For CrGe₂: ML-estimated thermal conductivity ≈ 4.1 W m⁻¹ K⁻¹
The room-temperature ML-estimated thermal conductivity λ for Cr₂BaSe₄ is approximately 1.77 W/(m K).
W₂Ag₁₄Ca₃I₆O₂₅ is described by an ML-estimated total thermal conductivity of 0.352 W m⁻¹ K⁻¹.
pretty sure the ML-estimated thermal conductivity of BiCu₃Se₄ is 5.5 W/(m K)